{"formula": "C12H12N2O2S", "sg": "P-1, No. 2", "xc": "ML-r²SCAN+rVV10", "me* [m0]": 6}
{"formula": "O17H16N2Ga", "sg": "P-1, No. 2", "xc": "ML-r²SCAN+rVV10", "me* [m0]": 24}
{"formula": "NH4WCl6", "sg": "P21/m", "xc": "ML-r²SCAN+U+rVV10", "me* [m0]": 4}
{"formula": "SrPt3Br8", "sg": "R-3m, No. 166", "xc": "ML-r²SCAN+rVV10", "me* [m0]": 1.1}